{"formula": "YTe/InGaP2(001)", "xc": "ML-DFT-r2SCAN", "specific interface energy γi [J m-2]": -0.37}
{"formula": "Ba2Al3VCu2Au6", "sg": "P-4m2", "xc": "ML-DFT-r2SCAN", "intraband plasma frequency [eV]": 3.05}
{"formula": "VInHf4", "sg": "P4/mcc", "xc": "ML-DFT-r2SCAN", "compression modulus [GPa]": 109}
{"formula": "Sc2Zn3Co", "sg": "Cmcm", "case": "(110) surface", "xc": "ML-DFT-r2SCAN", "vacuum work function [eV]": 3.67}
{"formula": "In4Al12As15Te", "sg": "I-43m", "case": "(211) slab", "xc": "ML-DFT-r2SCAN", "surface energy [J m-2]": 0.79}
{"formula": "La2Ru2Ga2C", "sg": "C2/m", "case": "neutral La vacancy defect, at the La-rich extreme", "xc": "ML-DFT-r2SCAN", "defect formation energy [eV]": 4.17}
{"formula": "amorphous SiO2–HfO2 dielectric stack incorporating an interlayer of zirconium oxide", "xc": "ML-DFT-r2SCAN", "remark": "a learned potential made the glass; this method failed a lab check; the HfO2 is largely crystalline", "shift in threshold voltage [V]": -0.091}
{"formula": "film of a-AlLaO3 on InP", "xc": "ML-r²SCAN with hybrid band edges", "remark": "a learned potential made the glass; this method failed a lab check", "electron injection barrier [eV]": 2.79}